According to ML-DFT-r2SCAN, Ca2CoSbC (space group P4/mmm) has a plasma frequency of 3.24 eV.

According to ML-r²SCAN+U, EuTiGeO₅ (space group C2/m) (remark: without LO-TO splitting) has a highest zone-center phonon of 834 cm-1.

At the ML-r²SCAN+rVV10 level, LaInSe₃ (space group P3m1) (at 300 K) shows an isotopically pure lattice thermal conductivity of 2.99 W/(m K).

According to ML-DFT-r2SCAN, a stack with Gd oxide between amorphous SiO₂ and amorphous HfO₂ at a coverage of 3.6×10¹⁴ cations/cm² (remark: a learned potential made the glass; this method failed a lab check; the HfO2 is largely crystalline) has a threshold shift of -0.446 V.

According to ML-r²SCAN+rVV10, the (101) face of LaRh₂As (space group Pnma) has a surface energy of 1.34 J/m2.

At the ML-r²SCAN+U level, Al₄ZrO₅ (space group P31m) shows an estimated band gap of 0.00 eV.

At the ML-DFT-r2SCAN level, Ru₆Ir₅Ni (space group Cmmm) shows a plasma frequency of 5.43 eV.

According to ML-DFT-r2SCAN, crystalline W3TcN4 on amorphous Al2O3 with 4.5 O/nm² between them (remark: a learned potential made the glass; this method failed a lab check) has an effective work function of 5.13 eV.

At the ML-DFT-r2SCAN level, BGa₈Al₂ (space group Immm) shows an estimated band gap of 0.00 eV.

At the ML-r²SCAN+rVV10 level, amorphous Hf–Nb–Ti–Sn–O (16.9 at.% Hf, 8.3 at.% Nb, 3.8 at.% Ti, 2.9 at.% Sn and 68.1 at.% O) (remark: a learned potential made the glass) shows a density of 7.18 g/cm³.

At the ML-r²SCAN+rVV10 level, amorphous TiSiS (atomic ratio Ti:Si:S = 32:13:55) (remark: a learned potential made the glass) shows a Young's modulus of 55 GPa.

At the ML-DFT-r2SCAN level, LaCoSi (space group P4/nmm) shows a shear modulus of 34.2 GPa.